These calculated values have been blurred a little, so none is exact

monoclinic ZrO2 [P21/c], Nb on Zr's site next to a vacancy of O; approximate HSE06; pairing energy for (Nb_Zr-V_O)••• from Nb_Zr• + V_O•• (> 0 is attractive) 0.18 eV
alpha-aluminium oxide, defect pair of H at an interstitial site and Mg replacing Al (H_i–Mg_Al); approximate HSE06; pairing energy for (Mg_Al-H_i)′′ from Mg_Al′ + H_i′ (> 0 is attractive) -0.01 eV
4H-carborundum [P63mc], defect pair of a Si monovacancy and vanadium replacing Si; approximate HSE06 (remark: vanadium_Si–v_Si can rearrange into a lower defect; v_Si can rearrange into a lower defect); pairing energy for Fermi level in the middle of the gap (> 0 is attractive) 0.83 eV
β-gallia [C2/m], defect pair of S replacing O and Cl replacing O (S_O–Cl_O); approximate HSE06; pairing energy for (Cl_O-S_O)• from Cl_O• + S_O× (> 0 is attractive) -0.01 eV
wurtzite gallium(III) nitride [P63mc], defect pair of Li replacing Ga and Li replacing Ga (Li_Ga–Li_Ga); approximate HSE06 (remark: Li_Ga–Li_Ga(-4) may not be converged); pairing energy for (Li_Ga-Li_Ga)′′′′ from Li_Ga′′ + Li_Ga′′ (> 0 is attractive) -2 eV
o-hafnium dioxide [Pca21], defect pair of Zr replacing Hf and Sc replacing Hf (Zr_Hf–Sc_Hf); approximate HSE06; pairing energy for neutral pair from neutral constituents (> 0 is attractive) -0.26 eV
wurtzite aluminium nitride [P63mc], defect pair of Si replacing Al and Li replacing Al (Si_Al–Li_Al); approximate HSE06; pairing energy for neutral pair from neutral constituents (> 0 is attractive) 4.94 eV
cubic calcium difluoride, defect pair of Y replacing Ca and Y replacing Ca (Y_Ca–Y_Ca); approximate HSE06 (remark: the host may rearrange around Y_Ca–Y_Ca(0); the host may rearrange around Y_Ca(-1)); pairing energy for (Y_Ca-Y_Ca)× from Y_Ca′ + Y_Ca• (> 0 is attractive) 0.87 eV
carbon [Fd-3m], defect pair of a P substitutional and an O substitutional (P_C–O_C); approximate HSE06; pairing energy for neutral pair from neutral constituents (> 0 is attractive) 3.93 eV
diamond cubic Si [Fd-3m], Al on Si's site next to Zn on Si's site; approximate HSE06; pairing energy for neutral pair from neutral constituents (> 0 is attractive) 1.14 eV
alpha-quartz silicon dioxide [P3221], defect pair of S replacing O and N replacing O (S_O–N_O); approximate HSE06 (remark: the host may rearrange around N_O–S_O(+3); N_O–S_O(+3) may not be converged; S_O(+2) may not be converged; the host may rearrange around S_O(+2)); pairing energy for (N_O-S_O)••• from N_O• + S_O•• (> 0 is attractive) 1.51 eV
rock-salt magnesia, defect pair of Sc replacing Mg and B replacing Mg (Sc_Mg–B_Mg); approximate HSE06 (remark: B_Mg–Sc_Mg(-2) has rearranged away from the named sites; some electrons of B_Mg(-2) may be the host's own); pairing energy for (B_Mg-Sc_Mg)′′ from B_Mg′′ + Sc_Mg× (> 0 is attractive) 1.71 eV
wurtzite ZnO [P63mc], In on Zn's site next to In on Zn's site; approximate HSE06; pairing energy for neutral pair from neutral constituents (> 0 is attractive) -0.39 eV
ordered Hf0.5Zr0.5O2 [Pc], defect pair of Sr replacing Hf and N replacing O (Sr_Hf–N_O), ordered alloy phase; approximate HSE06; pairing energy for (N_O-Sr_Hf)′′′ from N_O′ + Sr_Hf′′ (> 0 is attractive) -0.36 eV
boron nitride [F-43m], defect pair of a B monovacancy and S replacing N (V_B–S_N); approximate HSE06; pairing energy for (S_N-V_B)′ from S_N• + V_B′′ (> 0 is attractive) 4.53 eV
zinc-blende Si0.5Ge0.5 [F-43m], defect pair of B replacing Si and B replacing Si (B_Si–B_Si), ordered alloy phase; approximate HSE06 (remark: B_Si–B_Si(-2) can rearrange into a lower defect; B_Si(-1) can rearrange into a lower defect); pairing energy for (B_Si-B_Si)′′ from B_Si′ + B_Si′ (> 0 is attractive) -0.34 eV
α-germanium, defect pair of a Bi substitutional and a B substitutional (Bi_Ge–B_Ge); approximate HSE06; pairing energy for (B_Ge-Bi_Ge)× from B_Ge′ + Bi_Ge• (> 0 is attractive) 0.64 eV
indium gallium zinc oxide [P2/m], defect pair of H at an interstitial site and a Ga antisite on the Zn site (H_i–Ga_Zn), ordered alloy phase; approximate HSE06; pairing energy for Fermi level at the conduction band minimum (> 0 is attractive) -0.85 eV
alpha-SnO [P4/nmm], Ga on Sn's site next to Ga on Sn's site; approximate HSE06; pairing energy for (Ga_Sn-Ga_Sn)•• from Ga_Sn• + Ga_Sn• (> 0 is attractive) 0.56 eV
hexagonal lanthanum(III) oxide, defect pair of Zr replacing La and Hf replacing La (Zr_La–Hf_La); approximate HSE06 (remark: a level of Hf_La–Zr_La(-1) may be missing; a level of Hf_La(0) may be missing); pairing energy for (Hf_La-Zr_La)′ from Hf_La× + Zr_La′ (> 0 is attractive) 0.52 eV
zinc-blende GaP [F-43m], Cd on Ga's site next to Zn on Ga's site; approximate HSE06; pairing energy for Fermi level at the conduction band minimum (> 0 is attractive) -0.47 eV
rutile stannic oxide [P42/mnm], defect pair of an O monovacancy and Ta replacing Sn (V_O–Ta_Sn); approximate HSE06; pairing energy for neutral pair from neutral constituents (> 0 is attractive) -0.65 eV
beta-trisilicon tetranitride [P63/m], defect pair of H at an interstitial site and a N monovacancy (H_i–V_N); approximate HSE06; pairing energy for (V_N-H_i)•• from V_N• + H_i• (> 0 is attractive) 0.3 eV